Output of a DFT surrogate for materials that may not exist (not first-principles results)

Within ML-r2SCAN, ScCu on In2AsP(110) is found to have an interfacial energy γ of -1.35 J/m^2.
the BePd/GaAs (110) contact was studied in ML-r2SCAN, where its interfacial energy γ equals 0.96 J/m^2.
Within ML-r2SCAN, the Cd/SiGe (001) contact is found to have an interfacial energy γ of 0.72 J/m^2.
the ErAs/ZnO (10-10) contact was studied in ML-r2SCAN, where its interfacial energy γ equals -1.29 J/m^2.
the CaSi/GaSb (110) contact was studied in ML-r2SCAN, where its interfacial energy γ equals -0.28 J/m^2.
the Ti2N/GaAs (110) contact was studied in ML-r2SCAN, where its interfacial energy γ equals 1.04 J/m^2.
the NbO/ZnO (10-10) contact was studied in ML-r2SCAN, where its interfacial energy γ equals -2.18 J/m^2.
the Pd3Sn/AlSb (001) contact was studied in ML-r2SCAN, where its interfacial energy γ equals 0.01 J/m^2.
the Os/In2AsP (001) contact was studied in ML-r2SCAN, where its interfacial energy γ equals 1.53 J/m^2.
the ScGa/3C-SiC (110) contact was studied in ML-r2SCAN, where its interfacial energy γ equals 1.54 J/m^2.
Within ML-r2SCAN, the La3Sn7/AlGaN2 (0001) contact is found to have an interfacial energy γ of 0.94 J/m^2.
Within ML-r2SCAN, the Zr3Ga2/c-BN (001) contact is found to have an interfacial energy γ of 3.15 J/m^2.
Within ML-r2SCAN, the Er3Si5/ZnO (10-10) contact is found to have an interfacial energy γ of -3.59 J/m^2.
the MgB2/diamond (111) contact was studied in ML-r2SCAN, where its interfacial energy γ equals 3.02 J/m^2.
the AuIn2/ZnS (110) contact was studied in ML-r2SCAN, where its interfacial energy γ equals 0.74 J/m^2.
the HfGa3/ZnSe (001) contact was studied in ML-r2SCAN, where its interfacial energy γ equals 0.55 J/m^2.
Within ML-r2SCAN, the GdB6/β-Ga2O3 (001) contact is found to have an interfacial energy γ of -1.36 J/m^2.
Within ML-r2SCAN, OsO2 on H-terminated diamond(110) is found to have an interfacial energy γ of 0.19 J/m^2.
Within ML-r2SCAN, GdSi2 on CdSe(000-1) is found to have an interfacial energy γ of -1.21 J/m^2.
ErSb on AlP(001) was studied in ML-r2SCAN, where its interfacial energy γ equals 0.67 J/m^2.
Within ML-r2SCAN, the ScB2/3C-SiC (110) contact is found to have an interfacial energy γ of 2.53 J/m^2.
the ZrSi/AlGaN2 (000-1) contact was studied in ML-r2SCAN, where its interfacial energy γ equals 0.64 J/m^2.
Within ML-r2SCAN, the CuTe/GaAs (001) contact is found to have an interfacial energy γ of 0.53 J/m^2.
Within ML-r2SCAN, the CrB/ZnSe (110) contact is found to have an interfacial energy γ of 2.43 J/m^2.